ML-r2SCAN meta-GGA predicts that the magnesium rhodium fluoride Mg₂RhF₈ (No. 12) has a phonon band centre of 316 cm^-1.
ML-r2SCAN meta-GGA gives intermetallic ThVAl (No. 189) a bulk modulus divided by modulus of rigidity of 1.8.
ML-r2SCAN meta-GGA predicts that the silver copper antimonide AgCuSb₆ (No. 12) has a spin-orbit-corrected formation energy per atom of 0.1 eV/atom.
ML-r2SCAN meta-GGA gives intermetallic Ni₅Zn₃Sc₂ (No. 63) an interband imaginary permittivity ε″ at 1 eV of 43.